Neural-network predictions for known or invented materials:

With ML-DFT (r2SCAN), we obtain for the BiPb/amorphous HfO2 interface (remark: a learned potential made the glass; this method failed a lab check) an effective workfunction Φ_eff of 4.25 eV. Calculations on an O dopant on a S site (O_{S}) in Mo7SiS16 (Cm) with ML-hybrid DFT (HSE06) (remark: further charges may be stable) yield an acceptor level (0/-1) above Ev of 1.25 eV. With ML-DFT (r2SCAN), we obtain for Pr2IrGa (P21/m) a bulk resistivity at room temperature of 91 μΩ cm. With ML-DFT (r2SCAN), we obtain for melt-quenched amorphous Si0.92Nb0.08O1.219N0.548 (remark: a learned potential made the glass) a static relative permittivity of 6.07. Calculations on TiC on GaSb(110) with ML-DFT (r2SCAN) yield an areal energy density of the interface of 0.87 J m-2. With ML-DFT (r2SCAN), we obtain for the crystalline Mo3NbN4/amorphous ZrO2 interface, with 2 O/nm² at the interface (remark: a learned potential made the glass) a W_sep (unrelaxed) of 3.57 J m-2. With ML-hybrid DFT (HSE06), we obtain for MgTa6O16 (Pmm2) a predicted bandgap of 3.98 eV. With ML-r²SCAN+U, we obtain for BaRa3Y2Fe2O10 (Pnn2) a hole mass of 5.1 m_0. With ML-DFT (r2SCAN), we obtain for GeAsTe (C2/m) an intraband plasma frequency of 1.93 eV. With ML-r²SCAN+rVV10, we obtain for antimonene monolayer contacted by Ru (10-10) a Wad (unrelaxed) of 3.65 J m-2. With ML-DFT (r2SCAN), we obtain for NaNb13O33 (C2/m) an ε∞ of 4.74. Calculations on Zn0.0625Mg0.9375S/Hg0.125Mg0.875S on GaAs(001) with ML-HSE06+SOC (remark: this method failed a lab check) yield a VBO (Zn0.0625Mg0.9375S relative to Hg0.125Mg0.875S) of -0.31 eV.